ML estimates for known or invented materials (not simulated directly)

When amorphous Si-Sr-O-N (cation ratio Si:Sr = 85:15, N/(N+O) = 0.63) is calculated with ML-r2SCAN with HSE06's shift (remark: a learned potential made the glass; this method failed a lab check), the estimated optical band gap (Tauc) is 4.79 eV.
We ran ML-r2SCAN+rVV10 on amorphous B-Si-Al-O-N (cation ratio B:Si:Al = 45:28:27, N/(N+O) = 0.5) (remark: a learned potential made the glass) and found that its elastic modulus is 128 GPa.